Estimates, from a fitted model

Columns: ML-estimated band-gap energy [electron volts]; ML-estimated Debye temperature θ_D [K]
CsHf0.08W1.92O6: 3.0, 291
BaCa3Zn2N4: 1.7, 372
rhombohedral GdKSe2 (R-3m): 3.1, 226
Ge1.8Sn0.2Bi2Te5: 0.32, 163
BaTe9: 0.55, 146
Ba3HfRu2O9: 0.71, 377
SnCdSrS4: 2.6, 232
Cu2.3Li0.7N: 1.3, 317